Estimates, from a fitted model

Columns: ML-estimated longitudinal sound velocity [m/s]; ML-estimated thermal conductivity [W/(m K)]; ML-estimated bulk modulus B [GPa]
Ge0.98SeSi0.02: 3200 1.61 36.0
Hg1 Ni3 Se6: 3800 5.7 78
V4Cu2.4Co0.6AgO12: 7546 2.55 223
As1 Bi1 O1: 3500 1.51 77
Cr1 Cs1 Te2: 3100 1.24 31.0
Al5 Cr2 Gd3 O15: 7313 3.20 189
Rb8SnSb4: 2500 0.53 15.2
cubic In0.96Al0.04 (Fm-3m): 2600 57 42.1